All values below are estimates from a machine-learned model of what the named method would give, not calculations or measurements. Some random noise has been added.

For reference, the ML-predicted HSE06 binding energy (energy released when two neutral defects form a neutral pair) for a defect pair in bulk 2H-WS2 with substitutional Bi on the S site next to an interstitial Ru atom is about 0.7 eV.
Here the relaxed interfacial work of separation for TiN(001) on Ti-ended Ti3AlC2(0001) (312 MAX structure) with 11.3 atoms of Al per square nanometre trapped beneath the film (remark: this method has passed no lab check, and failed one on pairs that react) is given by ML-predicted r2SCAN+rVV10 as about 1.86 J/m².
The ML-predicted HSE06 total neutral-cluster binding energy for the Ga3ZnV cluster in Si is 5.34 eV.
For the relaxed separation work of a film of Ru(0001) on Zr-ended CaZrO3(010) (orthorhombic perovskite structure) with C at 10.4 atoms per nm² at the interface (remark: not checked against measurements), ML-predicted r2SCAN yields 1.2 J/m².
